Machine-learning estimates for known or invented materials:

According to ML-DFT (r2SCAN), Y2Ir5Ge in Pmmm, no. 47 has an A_U of 0.237. At the ML-DFT (r2SCAN) level, V2NiB2 in Immm shows an A_U of 0.282. At the ML-r2SCAN+rVV10 level, CaPTe in Pnma shows an A_U of 0.55. At the ML-DFT (r2SCAN) level, Hf3Co2Ge in P4/mmm shows an A_U of 0.194. According to ML-DFT (r2SCAN), La2AuN2 in I4/mmm, no. 139 has an A_U of 1.03. According to ML-DFT (r2SCAN), PuErCuS3 in Pnma, no. 62 has an A_U of 0.34. According to ML-DFT (r2SCAN), In8Ir3Ru2Rh2 in R-3m, no. 166 has an A_U of 0.133. According to ML-r2SCAN+rVV10, Ge12H18Cu4Br4N4 in P-1, no. 2 has an A_U of 2.9.